Machine-learning estimates, not calculations

Within estimated HSE06 hybrid DFT, O on C's site next to W on C's site in 4H-SiC (P63mc) (remark: shallow levels aren't counted) is found to have an E(4+/2+) - E$_{VBM}$ of 0.8 eV.
A vacancy of O next to interstitial Cu in monoclinic HfO2 (P21/c) was studied in ML-estimated HSE06 hybrid DFT, where its binding energy for v$_{\mathrm{O}}^{••}$ + Cu$_{\mathrm{i}}^{••}$ -> (v$_{\mathrm{O}}$–Cu$_{\mathrm{i}}$)$^{••••}$ (energy released on pairing) equals -0.62 eV.
The Sc–Na complex (Sc$_{\mathrm{Al}}$–Na$_{\mathrm{Al}}$) in wurtzite aluminum nitride (P6$_3$mc) was studied in ML-HSE06 hybrid DFT, where its binding energy for E$_F$ at the CBM (energy released on pairing) equals 0.02 eV.